Formula	Theory	Remark	n-SBH [eV]
Na(100) on an YAlO3(001) substrate	ML-r²SCAN+rVV10 with HSE06 band edges	this method failed a lab check	2.64
Na(100) on a Na2Se(111) substrate	ML-r²SCAN+rVV10 with HSE06 band edges	this method failed a lab check	0.16
MoN(11-20) on a CsICl2(01-12) substrate	ML-r²SCAN+rVV10 with HSE06 band edges	this method failed a lab check	1.77
V3B2(100) on a cubic C(111) substrate, fit 4	ML-r²SCAN+rVV10 with HSE06 band edges	this method failed a lab check	4.08
NbP(101) on a ZnF2(100) substrate	ML-r²SCAN+rVV10 with HSE06 band edges	this method failed a lab check	1.35
Fm-3m Rh(110) on P-3m1 Cs2PtC2(10-10)	ML-r²SCAN+rVV10 with HSE06 band edges	this method failed a lab check	0.84
Sc2C(0001) on a CaSc2O4(100) substrate	ML-r²SCAN+rVV10 with HSE06 band edges	this method failed a lab check	1.02
NbRu(111) on a Ta2O5(100) substrate	ML-r²SCAN+rVV10 with HSE06 band edges	this method failed a lab check	0.56
P6/mmm YSi2(10-11) on P42/mnm GeO2(100)	ML-r²SCAN+rVV10 with HSE06 band edges	this method failed a lab check	-0.10
ThN(111) on a GaPO4(0001) substrate	ML-r²SCAN+rVV10 with HSE06 band edges	this method failed a lab check	1.38
P63/mmc AuSn(10-10) on Fm-3m LiF(100)	ML-r²SCAN+rVV10 with HSE06 band edges	this method failed a lab check	5.58
Ti2GaC(0001) on a Na3P(0001) substrate	ML-r²SCAN+rVV10 with HSE06 band edges	this method failed a lab check	-0.28
Ni3P(100) on an In6S7(100) substrate	ML-r²SCAN+rVV10 with HSE06 band edges	this method failed a lab check	0.30
Fm-3m Al(111) on P-1 Fe3Al2Si3(001)	ML-r²SCAN+rVV10 with HSE06 band edges	this method failed a lab check	0.78
MgAu(110) on a LiO(10-10) substrate, fit 2	ML-r²SCAN+rVV10 with HSE06 band edges	this method failed a lab check	2.07
ScSe(100) on a ZnO(10-10) substrate	ML-r²SCAN+rVV10 with HSE06 band edges	this method failed a lab check	-0.27
β-MoTe2(001) on a Cu2O(110) substrate	ML-r²SCAN+rVV10 with HSE06 band edges	this method failed a lab check	1.25
Co2Si(001) on a Pd3P2S8(0001) substrate	ML-r²SCAN+rVV10 with HSE06 band edges	this method failed a lab check	0.94
Ni3P(110) on an AgGaS2(101) substrate	ML-r²SCAN+rVV10 with HSE06 band edges	this method failed a lab check	1.06
Fm-3m Ca(110) on Immm RbO(011)	ML-r²SCAN+rVV10 with HSE06 band edges	this method failed a lab check	2.05
WSi2(101) on a SrN6(011) substrate	ML-r²SCAN+rVV10 with HSE06 band edges	this method failed a lab check	2.07
FePt(101) on a Cu2CdSiSe4(010) substrate	ML-r²SCAN+rVV10 with HSE06 band edges	this method failed a lab check	0.55
YZn(100) on a PbBr2(100) substrate, fit 3	ML-r²SCAN+rVV10 with HSE06 band edges	this method failed a lab check	0.89
Pnma Cr3C(001) on 4H SiC(11-20)	ML-r²SCAN+rVV10 with HSE06 band edges	this method failed a lab check	1.49